Estimates, from a fitted model

Furthermore, LiPSe2 exhibits an ML-estimated room-temperature thermal conductivity of 0.85 W/(m K). Furthermore, CuO3P (No. 136) exhibits an ML-estimated bandgap of 3.69 electron volts. Furthermore, Ba3Er2(AsS4)4 (Pbcn) exhibits an ML-estimated bandgap of 2.30 electron volts. Furthermore, Ru2Sb2ZnZr exhibits an ML-estimated transverse sound velocity of 2.53 km/s. Furthermore, CsAg5S3 exhibits an ML-estimated bandgap of 1.47 electron volts. Furthermore, BaN7Ti4Yb exhibits an ML-estimated C12 of 76 GPa. Furthermore, Eu6O17Rb4Si3 exhibits an ML-estimated static dielectric constant of 17. Furthermore, KBa0.94Ag0.06F3 exhibits an ML-estimated room-temperature thermal conductivity of 1.29 W/(m K). Furthermore, Ga2S4Sr exhibits an ML-estimated bandgap of 5.04 electron volts. Furthermore, Na2KPS4 exhibits an ML-estimated bandgap of 4.04 electron volts. Furthermore, NaO2Br exhibits an ML-estimated bulk modulus of 21.1 GPa. Furthermore, Sm4As2O9 exhibits an ML-estimated index n of 1.92. Furthermore, WS0.26Se1.74 exhibits an ML-estimated bandgap of 1.70 electron volts. Furthermore, BrFeO exhibits an ML-estimated enthalpy of formation of -1.24 eV/atom. Furthermore, Lu0.2Yb0.8VO4 (No. 141) exhibits an ML-estimated lattice constant a of 6.8 Å. Furthermore, IS7Sb5 exhibits an ML-estimated bandgap of 1.33 electron volts.